# A fitted model's guesses for real and hypothetical materials (not calculations)

The (110) surface of Hg2MgZnSe4 (#121) was studied in ML-r2SCAN+rVV10, where its ionization energy equals 6.0 eV.
Cd8Te7S (F-43m) was studied in ML-r2SCAN, where its electronic permittivity by r2SCAN equals 7.4.
Mn3Al on amorphous HfO2 was studied in ML-r2SCAN (remark: a learned potential made the glass), where its unrelaxed work of separation equals 2.3 J/m².
The (011) surface of CaSrTa2O7 (#71) was studied in ML-r2SCAN, where its surface energy equals 1.2 J/m2.
Within ML-r2SCAN, amorphous SiO2/HfO2 with a mixed-oxide dipole layer (75% Sc, 25% Y) (remark: a learned potential made the glass; this method failed a lab check; the HfO2 is largely crystalline) is found to have a threshold shift of -0.19 V.
Pm-3m TmTl(110) on P42/mnm MgF2(100) was studied in ML-r2SCAN+rVV10 (remark: this method failed a lab check), where its work of separation equals 0.9 J/m².
Within ML-PBEsol, the (102) surface of Nb6InP (#121) is found to have a work function of 4.0 eV.
NaSi2N3 (#36) was studied in ML-r2SCAN, where its formation energy equals -1.2 eV/atom.
NiGe on an InGaP2 (001) substrate was studied in ML-r2SCAN, where its interface energy equals 1.0 J/m².
Within ML-r2SCAN with HSE06 band edges, Al on the Sn site (Al_Sn) in In4Sn3O12 (#1) (under the most favorable growth conditions for the defect) (remark: further charges may be stable) is found to have a formation energy with Fermi level in mid gap of 1.7 eV.
C6H5O2N (#2) was studied in ML-r2SCAN+rVV10 (remark: without LO-TO splitting), where its highest zone-center phonon frequency equals 3299 cm-1.
The (01-18) surface of Ba3Mg6In7CoTc (#160) was studied in ML-r2SCAN, where its work function equals 3.4 eV.
a solid solution of antimony in nickel at a temperature of 800 K was studied in ML-r2SCAN, where its free energy of segregation to grain boundaries equals -0.7 eV.
a-(SiO2)0.947(Sc2O3)0.053 was studied in ML-r2SCAN (remark: a learned potential made the glass), where its formation energy equals -3.0 eV/atom.
CaBi2S4 (Pnma) was studied in ML-r2SCAN+rVV10, where its bulk modulus equals 51 GPa.
The (201) surface of Co2Rh2AlGe6 (#35) was studied in ML-RPBE, where its adsorption energy of H by RPBE equals -0.2 eV.
Within ML-HSE06, the (012) surface of Be4Ga4B2SO12 (#57) (from the bulk band edges) is found to have an ionization energy of 8.0 eV.
Within ML-r2SCAN+rVV10, Ba3SnPCl5 (#1) is found to have a hole mass of 2.0 m_e.
A neutral C vacancy in Sc4Nb2Zn3CN5 (C2) (C-rich) was studied in ML-r2SCAN, where its formation energy equals 1.2 eV.
Within ML-r2SCAN, Ca2Sc12AlZn6Au3 (#11) is found to have a bulk modulus of 71 GPa.
Ge2ON2 (110) with a Sb2Te3 (0001) overlayer was studied in ML-r2SCAN+rVV10 with HSE06 band edges, where its valence offset (film less substrate) equals 2.0 eV.
Within ML-r2SCAN+rVV10, monolayer SnS2 on Ti2CCl2 is found to have a unrelaxed work of separation of 0.2 J/m².
Within an ML model of a dielectric-dependent hybrid+SOC, the AgNbO3/Ba0.5Ca0.5Hf0.75Ge0.25O3 interface (substrate: BiAl0.25Sc0.75O3(001)) (remark: this method failed a lab check) is found to have a hole barrier from the first layer into the second of 1.3 eV.
Within ML-r2SCAN, Hf3C (#160) is found to have a formation energy of -0.5 eV/atom.